| Compound | Theory | Remark | Conduction-band offset (second layer minus the first layer) [eV] |
|---|---|---|---|
| InP0.5625As0.4375/In0.375Al0.625As0.375Sb0.625 heterostructure on InP(001) | ML-HSE06 + spin-orbit coupling | this method failed a lab check | 0.9 |
| In0.1875Al0.8125Sb/In0.25Al0.75As on AlSb(001) | ML-HSE06 + spin-orbit coupling | this method failed a lab check | -0.6 |
| In0.375Al0.625As0.5625Sb0.4375/Ga0.3125Al0.6875Sb heterostructure on InAs(110) | ML-HSE06 + spin-orbit coupling | this method failed a lab check | 0.4 |
| Ge0.65625Si0.34375/Mg0.8125Cd0.1875S heterostructure on Ge(110) | ML-HSE06 + spin-orbit coupling | this method failed a lab check | 0.2 |
| Mg0.8125Cd0.1875Se/GaSb0.75As0.25 heterostructure on Zn0.625Cd0.375Se(001) | ML-HSE06 + spin-orbit coupling | this method failed a lab check | 0.0 |
| In0.1875Al0.8125As0.3125Sb0.6875/AlSb heterostructure on CdSe(001) | ML-HSE06 + spin-orbit coupling | this method failed a lab check | 0.0 |
| Hg0.3125Cd0.6875Se0.1875Te0.8125/Cd0.9375Hg0.0625Te heterostructure on CdTe(110) | ML-HSE06 + spin-orbit coupling | this method failed a lab check | 0.5 |
| In0.625Ga0.375As0.9375P0.0625/Ge on ZnSe(001) | ML-HSE06 + spin-orbit coupling | this method failed a lab check | 0.4 |
| Cd0.5Mg0.5Se/InAs0.875P0.125 on GaAs(001) | ML-HSE06 + spin-orbit coupling | this method failed a lab check | -0.5 |
| Cd0.625Zn0.375Se/GaSb heterostructure on GaSb(001) | ML-HSE06 + spin-orbit coupling | this method failed a lab check | 0.5 |
| MgS/GaP heterostructure on GaAs0.9375Sb0.0625(001) | ML-HSE06 + spin-orbit coupling | this method failed a lab check | -0.6 |
| Cd0.625Hg0.375Se/Hg0.5Cd0.25Mg0.25Se heterostructure on Hg0.625Mg0.375Se(110) | ML-HSE06 + spin-orbit coupling | this method failed a lab check | 0.1 |
| Mg0.0625Cd0.9375Se/Mg0.5625Zn0.4375Se heterostructure on InAs(001) | ML-HSE06 + spin-orbit coupling | this method failed a lab check | 0.9 |
| Ga0.8125In0.1875Sb/Cd0.9375Hg0.0625Se heterostructure on GaSb(110) | ML-HSE06 + spin-orbit coupling | this method failed a lab check | -0.6 |
| GaSb0.625P0.375/Ga0.4375In0.5625As heterostructure on Al0.3125Ga0.6875As(001) | ML-HSE06 + spin-orbit coupling | this method failed a lab check | -0.7 |
| Cd0.4375Zn0.5625S/ZnTe0.1875S0.8125 heterostructure on GaAs(001) | ML-HSE06 + spin-orbit coupling | this method failed a lab check | 0.4 |
| CdS/Hg0.6875Zn0.3125S0.75Se0.25 on In0.125Ga0.875As(001) | ML-HSE06 + spin-orbit coupling | this method failed a lab check | -0.7 |
| Ga0.0625In0.9375As/ZnTe0.5S0.5 heterostructure on GaAs0.0625Sb0.9375(001) | ML-HSE06 + spin-orbit coupling | this method failed a lab check | 1.1 |
| In0.4375Ga0.5625As/ZnS0.625Te0.375 on AlAs(110) | ML-HSE06 + spin-orbit coupling | this method failed a lab check | 0.5 |
| In0.125Al0.875As0.5P0.5/GaAs0.8125P0.1875 on GaAs(001) | ML-HSE06 + spin-orbit coupling | this method failed a lab check | 0.1 |
| Ge0.40625Si0.59375/Si heterostructure on Ge(110) | ML-HSE06 + spin-orbit coupling | this method failed a lab check | -0.2 |
| AlP0.5625Sb0.4375/In0.4375Ga0.5625P on GaP(001) | ML-HSE06 + spin-orbit coupling | this method failed a lab check | 0.6 |
| Si0.125Ge0.875/Si0.34375Ge0.65625 on Si0.875Sn0.125(001) | ML-HSE06 + spin-orbit coupling | this method failed a lab check | -0.1 |
| GaAs/AlP0.8125Sb0.1875 on GaAs(110) | ML-HSE06 + spin-orbit coupling | this method failed a lab check | -0.1 |